{"compound": "tetragonal WSi2(001) on top of cubic BaZrO3(100)", "method": "ML-r2SCAN+rVV10", "remark": "this method failed a lab check", "work per unit area to separate the interface into two free surfaces [J m⁻²]": 1.76}